Wherever a method is named below, the value is a machine-learned estimate of what it would give, not a calculation or measurement. Some random noise has been added.

The table lists the surrogate HSE06 pair binding strength (energy by which the neutral pair lies below its separate neutral constituents) for the 1NN complex of interstitial W with the La-on-Ti substitution in rutile TiO2 as 3.6 eV.
Question: For one Si atom in place of a host Mo atom paired with Au occupying one Mo site at nearest-neighbour distance in monolayer MoSe2 (remark: all defects neutral), what is the pairwise binding energy in surrogate HSE06? Answer: 1.3 eV.
If surrogate HSE06 is used for one F atom in place of a host Si atom and the Zn_i defect on neighbouring sites in Si, the resulting neutral complex binding energy is 3.4 eV.
Density functional theory with surrogate r2SCAN puts the best-site segregation energy (interface minus semiconductor interior) for the Ag interstitial in the interfacial region of amorphous Tm0.9Zn0.1O1.45/Ge(001) (remark: an idealized interface; a learned potential made the glass) at -2.31 eV.
The solute segregation energy (energy with the dopant at its preferred interface site less that with it in the semiconductor) for Ga substituting for Si at an interface site in the Lu/SiGe(110) stack (remark: an idealized interface), according to surrogate r2SCAN, is -0.9 eV.
With surrogate r2SCAN, the relaxed adhesion energy (work per area to split the interface, minimized over which surface keeps the impurity) for Hf(0001)/Mo-ended A15-type Mo3Si(110) with a sheet density of 3.0e14 O atoms per cm² between film and substrate (remark: not checked against measurements) is about 3.3 J/m².
Estimated binding energy (energy released when two neutral defects form a neutral pair) for the first-neighbour pair formed by one Ag atom in place of a host Ge atom and one Be atom in place of a host Ge atom in germanium (surrogate HSE06): 0.88 eV.
The surrogate r2SCAN functional places the relaxed adhesion energy (work per area to split the interface, minimized over which surface keeps the impurity) for the NiAl(110)/C49-type HfSi2(101) interface with 9.4 atoms/nm² of Cl (remark: not checked against measurements) at about 0.5 J/m2.
In the case of the nearest-neighbour pair of Au at an interstitial site and substitutional Ta on the Si site in silicon, the pair dissociation energy (energy needed to split the neutral pair into isolated neutral defects) from surrogate HSE06 is about 3.5 eV.
In surrogate r2SCAN, the interface segregation energy associated with one Mo atom in an interstitial position at the amorphous Ti0.8Zr0.2O2/Ge(001) interface (remark: an idealized interface; a learned potential made the glass) is -1.6 eV.
The surrogate r2SCAN+rVV10 value of the impurity-modified work of separation for Sb(0001) deposited over 1.3e15 Mn atoms per square centimetre on fluorite-type CoSi2(111) (remark: this method has passed no lab check, and failed one on pairs that react) is 2.7 J/m2.
The value we adopt for the surrogate r2SCAN+rVV10 interfacial work of separation (both surfaces relaxed, impurity retained by the one that binds it more strongly) of the Cu(111)/orthorhombic perovskite-type LaGaO3(100) junction incorporating F at 10.1 atoms per nm² (remark: this method failed a lab check: a work of adhesion's change between two substrates) is 1.61 J/m2.
Going by surrogate HSE06, the pair binding energy (neutral charge states, negative if unbound) for a pair of adjacent defects in zinc-blende GaSb comprising a single Nb atom replacing Ga and the Ru_i defect should be 2.39 eV.
In the surrogate HSE06 description of Ge (Fd-3m) containing N at a site normally held by Ge and F on a host lattice site as nearest neighbours (remark: all defects neutral), the binding energy is about 1.92 eV.
We consider one Ga atom in place of a host Si atom at the plane of contact between Co and Si(001) (remark: an idealized interface), for which the surrogate r2SCAN segregation energy (negative when the best interface site is more stable than a site inside the semiconductor) is -1.3 eV.
This section concerns Fe at an interstitial site at the interface that Ge(001) forms with TaPd3 (remark: an idealized interface), whose interface segregation energy in surrogate r2SCAN is -1.5 eV.
